## Sr3Ti2O7 (space group I4/mmm), (101) surface
ML-DFT (r2SCAN) results
occupied surface-state level above the bulk VBM: 0.181 eV

## LiZn2CoMn2O8 (space group P-1), (001) surface
ML-r2SCAN+U results
occupied surface-state level above the bulk VBM: 0.289 eV